Estimated by a model fitted to DFT

Q: What does estimated HSE06 give for Fe on Al's site next to P on Al's site in alpha-Al2O3 in R-3c (remark: shallow levels aren't counted)?
A: The +3/+2 thermodynamic level (from VBM) is 0.29 eV.

Task: estimate the ML-HSE06 result for C on W's site next to Sc on W's site in bulk 2H-WS2 (remark: shallow levels aren't counted).
Answer: position of the -1/-2 level above the VBM 0.7 eV

Task: estimate the estimated HSE06 result for the Zr_Zn-Cu_i complex in cubic ZnSe (remark: shallow levels aren't counted).
Answer: E(+1/0) − E_VBM 2.3 eV

Q: What does ML-predicted HSE06 give for the Ge_Ti-Si_Sr pair in tetragonal SrTiO3 (remark: shallow levels aren't counted)?
A: The thermodynamic charge transition level (+2/0) from the valence band is 3.04 eV.

Task: estimate the ML-predicted HSE06 result for the 1NN complex of a single S atom replacing O with Si on the In sublattice in cubic In2O3 (remark: shallow levels aren't counted).
Answer: +3/+1 ionization level above the VBM 1.5 eV

Task: estimate the ML-HSE06 result for Mg in place of one Be atom next to a F atom at an interstitial site in wurtzite BeO (remark: shallow levels aren't counted).
Answer: transition level above valence band (+1/0) 1.24 eV

Task: estimate the surrogate HSE06 result for Sn on Ge's site next to interstitial vanadium (V, which isn't a vacancy) in diamond-cubic Ge in Fd-3m (remark: shallow levels aren't counted).
Answer: transition level above valence band (+1/0) 0.7 eV

Task: estimate the ML-estimated HSE06 result for the N_C-Be_i complex in C in Fd-3m (remark: shallow levels aren't counted).
Answer: position of the 0/-1 level above the VBM 4.73 eV

Task: estimate the ML-predicted HSE06 result for the nearest-neighbour pair of an interstitial C atom and a single Al atom replacing La in hexagonal La2O3 in P-3m1 (remark: shallow levels aren't counted).
Answer: +4/+2 ionization level above the VBM 2.84 eV

Q: What does ML-HSE06 give for an In atom occupying a Ca site paired with Mo replacing a Ca atom in cubic CaF2 (remark: shallow levels aren't counted)?
A: The +1/0 level relative to the VBM is 7.34 eV.

Q: What does ML-estimated HSE06 give for a nearest-neighbor pair of a K_i interstitial and a scandium atom occupying a silicon site in 4H-SiC (remark: shallow levels aren't counted)?
A: The +1/0 thermodynamic level (from VBM) is 0.15 eV.

Q: What does surrogate HSE06 give for a complex of Ge substituting for Mo and Se replacing a S atom in 2H-MoS2 in P63/mmc (remark: shallow levels aren't counted)?
A: The -1/-2 charge-state transition energy above the VBM is 0.8 eV.